| Compound | Space group | Functional | Remark | κ$_{L}$,min [W/m-K] |
|---|---|---|---|---|
| PTe$_{3}$O$_{9}$ | Cc, monoclinic | ML-r2SCAN+U | - | 0.93 |
| Sc$_{5}$Nb$_{5}$B$_{6}$ | Amm2, orthorhombic | ML-r2SCAN | probably metallic, and in good metals electrons carry most of the heat | 1.49 |
| TiSrRaS$_{4}$ | P2$_{1}$/m, monoclinic | ML-r2SCAN+rVV10 | - | 0.445 |
| Ru$_{4}$NbZr$_{5}$ | P4/mmm, tetragonal | ML-r2SCAN | probably metallic, and in good metals electrons carry most of the heat | 0.94 |
| Mg4P6N12Te | R3m | ML-r2SCAN | - | 1.93 |
| Zr$_{4}$PbSe$_{8}$ | P2$_{1}$, monoclinic | ML-r2SCAN+rVV10 | probably metallic, and in good metals electrons carry most of the heat | 0.464 |
| Ba15Ca10Ga3Ag2 | P-62m | ML-r2SCAN | probably metallic, and in good metals electrons carry most of the heat | 0.240 |
| AgYAl2Te4 | I-4 | ML-r2SCAN+rVV10 | - | 0.342 |
| Ir$_{7}$Ru$_{3}$Re$_{2}$ | Amm2, orthorhombic | ML-r2SCAN | probably metallic, and in good metals electrons carry most of the heat | 1.21 |
| PdMn$_{2}$Si$_{2}$ | C2/m, monoclinic | ML-r2SCAN | probably metallic, and in good metals electrons carry most of the heat | 1.11 |
| Ir$_{3}$CuCo$_{2}$Ti$_{12}$La$_{6}$ | Imm2, orthorhombic | ML-r2SCAN | probably metallic, and in good metals electrons carry most of the heat | 0.634 |
| Zr9Cr4In4C2S19 | R-3 | ML-r2SCAN | probably metallic, and in good metals electrons carry most of the heat | 0.707 |
| GaPdNa$_{2}$F$_{6}$ | P$\bar{1}$, triclinic | ML-r2SCAN | - | 0.90 |
| Au$_{5}$In$_{2}$Zn$_{4}$VAl$_{6}$ | Pca2$_{1}$, orthorhombic | ML-r2SCAN | probably metallic, and in good metals electrons carry most of the heat | 0.679 |
| V2TlC | P63/mmc | ML-r2SCAN | probably metallic, and in good metals electrons carry most of the heat | 1.09 |
| strontium pyroborate | P$\bar{1}$, triclinic | ML-r2SCAN | - | 1.06 |
| AgMnY$_{2}$Te$_{3}$O$_{10}$ | P1, triclinic | ML-r2SCAN | - | 0.739 |
| YbU2Nb21B10 | Fm-3m | ML-r2SCAN | probably metallic, and in good metals electrons carry most of the heat | 1.16 |
| MnSb$_{2}$F$_{12}$ | P4/nmm, tetragonal | ML-r2SCAN+rVV10 | - | 0.688 |
| In$_{3}$ZnSb$_{4}$ | I$\bar{4}$2m, tetragonal | ML-r2SCAN+rVV10 | probably metallic, and in good metals electrons carry most of the heat | 0.353 |
| W$_{3}$Ni$_{4}$Co$_{47}$Ti$_{6}$ | Pm$\bar{3}$m, cubic | ML-r2SCAN | probably metallic, and in good metals electrons carry most of the heat | 1.28 |
| MgAl2SnS6 | C2/c | ML-r2SCAN | - | 0.90 |
| Al$_{5}$AgSe$_{8}$ | P$\bar{4}$2m, tetragonal | ML-r2SCAN+rVV10 | - | 0.559 |
| SrBaTeS | R3m, rhombohedral | ML-r2SCAN+rVV10 | - | 0.450 |